ML-r²SCAN+rVV10 predicts that Nb3Pt2Br3Cl6O7 in P-1 has a m_e* of 1.7 m_0.

ML-r2SCAN gives K4CaPu3O12 in Im-3m a m_e* of 3 m_0.

ML-r²SCAN+U+rVV10 gives InUBr6 in R-3 a m_e* of 10 m_0.

ML-r²SCAN+U predicts that LiNiScF6 in P42nm has a m_e* of 30 m_0.

ML-r²SCAN+rVV10 gives Nb2MoO6(SO4)2 in R-3 a m_e* of 2.0 m_0.

ML-r²SCAN+rVV10 predicts that Bi2Ti3O9 in Ima2 has a m_e* of 2.1 m_0.

ML-r2SCAN predicts that Li2Pr3AgS6 in P21/m has a m_e* of 0.7 m_0.

ML-r2SCAN gives AsAl3N4 in P-43m a m_e* of 0.6 m_0.

ML-r²SCAN+rVV10 predicts that Sr3PbTe4 in Pmmm has a m_e* of 0.24 m_0.

ML-r²SCAN+U gives NpPoO3Cl in C2/m a m_e* of 0.9 m_0.

ML-r²SCAN+U+rVV10 predicts that TlPuCl5 in C2/c has a m_e* of 18 m_0.

ML-r2SCAN gives K2Ti8O21 in C2/m a m_e* of 5 m_0.